Machine-learning estimates, not calculations

surrogate r2SCAN+rVV10 gives Fm-3m VN(100) on P6/mmm YGa2(0001) a work per unit area to separate the interface into two free surfaces of 2.1 J/m².
surrogate r2SCAN+rVV10 predicts that a bcc Ra(110)/α-V₃S(110) stack has a work per unit area to separate the interface into two free surfaces of 1.3 J/m².
surrogate r2SCAN+rVV10 gives a tetragonal Zr₂Si(101)/hexagonal ScTe(101̄0) stack a work per unit area to separate the interface into two free surfaces of 1.1 J/m².
surrogate r2SCAN+rVV10 gives Im-3m W(111) on P-6m2 NbN(10-11) a work per unit area to separate the interface into two free surfaces of 5.1 J/m².
surrogate r2SCAN+rVV10 gives a tetragonal Ba₃SiO₅(001)/cubic C(110) stack a work per unit area to separate the interface into two free surfaces of 0.6 J/m².
surrogate r2SCAN+rVV10 predicts that a tetragonal Nb₄O₅(100)/cubic ZrRh₃(110) stack has a work per unit area to separate the interface into two free surfaces of 4.3 J/m².
surrogate r2SCAN+rVV10 gives a fcc Cu(111)/pyroxene-type BiGaO₃(001) stack (remark: this method failed a lab check: work of separation) a work per unit area to separate the interface into two free surfaces of 0.9 J/m².
surrogate r2SCAN+rVV10 gives a Sb(0001) coating on KCl(110) (remark: this method failed a lab check: a work of adhesion's change between two substrates) a reversible work per unit area to separate the interface into two free surfaces of 0.2 J/m².
surrogate r2SCAN+rVV10 gives a TiSi₂(021) [Cmcm]/orthorhombic Pt₂Ge₃(100) stack a work per unit area to separate the interface into two free surfaces of 2.8 J/m².
surrogate r2SCAN+rVV10 gives P4/mmm PdHg(101) on Fm-3m NiSi2(111) a work per unit area to separate the interface into two free surfaces of 2.2 J/m².
surrogate r2SCAN+rVV10 gives a cubic PdCu₃(110)/tetragonal WO₃(001) stack (remark: this method failed a lab check: work of separation) a work per unit area to separate the interface into two free surfaces of 1.1 J/m².
surrogate r2SCAN+rVV10 predicts that an orthorhombic Cu₃Ge(001)/hcp Os(101̄0) stack has a work per unit area to separate the interface into two free surfaces of 4.7 J/m².